| Compound | Space group | Method | Result |
|---|---|---|---|
| K6Ag6SbO7 | P-4m2 | ML-r²SCAN | ρλ along the most favorable axis 49 ×10⁻¹⁶ Ω m² |
| C$_3$H$_9$O$_3$NS | P2$_1$2$_1$2$_1$, No. 19 | ML-r²SCAN | electron effective mass along the c axis 1.1 m_e |